Properties predicted by machine learning (not first-principles results).

ML-r2SCAN+rVV10 run on CdSrTeSe(21-34) slab [R3m], from the bulk band edges finished: electron affinity (EA) = 3.13 eV